Estimates, from a fitted model

Table. ML-estimated forbidden gap [eV].
Li3O0.06N0.94, 2.33
CdPtP2S8, 1.92
Au13S17Br3 (P63), 1.56
ZnCs2Se2, 3.50
CeKSO, 2.43
In2Ti3Ca4BO15, 3.58
KFeS1.4Se0.6, 1.11
Pb0.87Sn0.13Se0.4Te0.6, 0.12
Ba0.4Ca0.6Se, 3.63
K0.6Rb1.4ZnTe2, 2.82
GaP0.89Sb0.11, 1.92
Ba4Ge2.7Zn0.3S9Cl2, 2.96
In0.78Ga0.22As (F-43m), 0.53
B2O2.97S0.03, 5.61
CsDyZnTeSe6, 1.71
Si0.3Ge0.7Pb2S4, 2.10